| compound | space group | theory | energy width ΔE of the hyperbolic window [eV] |
|---|---|---|---|
| hexagonal InCuCa | No. 189 | ML-r2SCAN meta-GGA | 0.00 |